Estimates, from a fitted model

compound | ML-estimated band gap [eV]
Al0.3Er0.7N: 2.85
SrLaAgSe3: 2.26
Pt0.3Ni0.7S: 0.21
Cs2I5.6PbCl0.4: 1.66
CoB6RhO12: 3.37
Na2BiF5: 4.94
TiCuO3: 2.52
Nd14Cr5O36: 1.98
AgLiAs2S4: 2.17
Ga0.68In0.32As0.7Sb0.3 (F-43m, No. 216): 0.64
Na2Cd3Sn2Ge2Se12: 2.15
DyFeO2.4S0.6: 1.44
PrSmSe3 (Cmcm, No. 63): 1.54
K8TiAs4: 0.85
ZnC2S1.92N2O0.08: 4.04
Rb2CuF3.4Br0.6: 2.67